A fitted model's guesses for real and hypothetical materials (not simulated directly):

AlAs5B4 [No. 82], (120) surface plane by ML-DFT-r2SCAN => ionization potential 5.24 eV
GaVO4 (gallium vanadate) [No. 62], (110) surface plane by ML-r2SCAN+rVV10 => ionization potential 8.33 eV
F2Lu6Mg3N2O2S6 [No. 2], (111) surface plane by ML-r2SCAN+rVV10 => ionization potential 5.32 eV
CaCdF4 [P4/mmm], (001) surface by ML-DFT-r2SCAN => ionization potential 8.43 eV
ZnIn2S4 (zinc indium sulfide) [No. 74], (001) surface plane by ML-DFT-r2SCAN => ionization potential 6.45 eV
Bi2P4O13 [C2/c], (111) surface by ML-r2SCAN+rVV10 => ionization potential 7.54 eV
Cl2I2Th [No. 71], (011) surface plane by ML-r2SCAN+rVV10 => ionization potential 7.04 eV
HgIn2Se3 [No. 12], (11-2) surface plane by ML-DFT-r2SCAN => ionization potential 5.73 eV
BiGdH2S2 [No. 26], (110) surface plane by ML-DFT-r2SCAN => ionization potential 5.66 eV
BaNaPS3 [No. 63], (130) surface plane by ML-r2SCAN+rVV10 => ionization potential 4.48 eV
Ag3Zn2SbO6 [R-3c], (11-20) surface by ML-DFT-r2SCAN => ionization potential 5.65 eV
Ba2MgO18Ta3V3 [No. 12], (100) surface plane by ML-DFT-r2SCAN => ionization potential 7.20 eV
Mn3O6Sc [No. 1], (011) surface plane by ML-DFT-r2SCAN => ionization potential 4.98 eV
Cd2Ge2P3Sb [No. 5], (001) surface plane by ML-DFT-r2SCAN => ionization potential 4.69 eV
KHO [I4/mmm], (110) surface by ML-DFT-r2SCAN => ionization potential 4.23 eV
BHO6Si2 [No. 122], (110) surface plane by ML-DFT-r2SCAN => ionization potential 8.12 eV
Br4GeRb2 [No. 62], (021) surface plane by ML-DFT-r2SCAN => ionization potential 5.56 eV
GdZr6WO16 [I422], (112) surface by ML-DFT-r2SCAN => ionization potential 4.58 eV
LiScF4 [I41/a], (112) surface by ML-DFT-r2SCAN => ionization potential 9.33 eV
GeSe [P3m1], (11-20) surface by ML-r2SCAN+rVV10 => ionization potential 4.93 eV
Y2ReO6 [P21/c], (10-2) surface by ML-DFT-r2SCAN => ionization potential 4.61 eV
O6Sb2TiZn [No. 59], (001) surface plane by ML-DFT-r2SCAN => ionization potential 5.68 eV
Na2ZnSiO4 (sodium zinc orthosilicate) [No. 7], (010) surface plane by ML-r2SCAN+rVV10 => ionization potential 5.46 eV
LaRbS2SeTl2 [No. 11], (001) surface plane by ML-r2SCAN+rVV10 => ionization potential 4.39 eV
Cd3In2Te2Se7 [Pmm2], (001) surface by ML-r2SCAN+rVV10 => ionization potential 5.43 eV
CsCuGaLiSe5Te [No. 1], (1-21) surface plane by ML-DFT-r2SCAN => ionization potential 4.71 eV
Cu4GeS4 [No. 14], (010) surface plane by ML-DFT-r2SCAN => ionization potential 5.09 eV
H2SeSi [No. 52], (101) surface plane by ML-DFT-r2SCAN => ionization potential 6.32 eV
In3O7P [No. 187], (0001) surface plane by ML-DFT-r2SCAN => ionization potential 7.32 eV
AgAu2BaBi3Cs4Sr [No. 129], (110) surface plane by ML-DFT-r2SCAN => ionization potential 2.48 eV
CoDy3GaS7 [No. 173], (0001) surface plane by ML-DFT-r2SCAN (remark: 4f levels left out) => ionization potential 5.53 eV
Ga4S4 [No. 15], (110) surface plane by ML-r2SCAN+rVV10 => ionization potential 6.08 eV